These calculated values have been blurred a little, so none is exact

| formula | symmetry | system | method | remark | result |
|---|---|---|---|---|---|
| monoclinic HfO₂ | P2₁/c, No. 14 | Sr–Si defect pair (Sr_{Hf}–Si_{Hf}) | approximate HSE06 | the host may rearrange around Si_Hf–Sr_Hf(0) | ε(0/2-) − Ev 1.52 eV |
| hafnon (HfO₄Si) | - | La–F defect pair (La_{Hf}–F_{O}) | approximate HSE06 | the host may rearrange around F_O–La_Hf(-2) | ε(0/2-) − Ev 5.91 eV |
| AsGa | - | migration of the N interstitial, neutral, unpaired electrons: 1 | approximate HSE06 | - | migration barrier for 3D diffusion 1.69 eV |
| 3C-CSi | F4̄3m, No. 216 | diffusion of the Ge_{Si}-Va_{Si} complex, neutral, unpaired electrons: 2 | approximate r2SCAN | - | migration barrier for 3D diffusion 4.37 eV |
| theta-Al₂O₃ | C2/m, No. 12 | H–H defect pair (Hᵢ–Hᵢ) | approximate HSE06 | - | association energy (energy cost of separating the pair) for neutral defects 3.66 eV |
| Si | - | H–C defect pair (Hᵢ–Cᵢ) | approximate HSE06 | - | association energy (energy cost of separating the pair) for neutral defects 2.68 eV |
| monoclinic O₂Zr | P2₁/c, No. 14 | H–Ta defect pair (Hᵢ–Ta_{Zr}) | approximate HSE06 | - | association energy (energy cost of separating the pair) for n-type limit, EF = Ec 0.09 eV |
| GaN | - | N–Sn defect pair (Nᵢ–Sn_{Ga}) | approximate HSE06 | - | association energy (energy cost of separating the pair) for Sn_{Ga}⁺ + Nᵢ⁺ -> (Sn_{Ga}-Nᵢ)²⁺ -0.66 eV |
| AlN | P63mc | Au migration by the interstitial mechanism, wurtzite, charge -1 | approximate r2SCAN | - | E_mig within the (0 0 1) plane 0.19 eV |
| MgO | - | vacancy–Li defect pair (Va_{Mg}–Li_{Mg}) | approximate HSE06 | - | association energy (energy cost of separating the pair) for EF = Ev + Eg/2 -0.55 eV |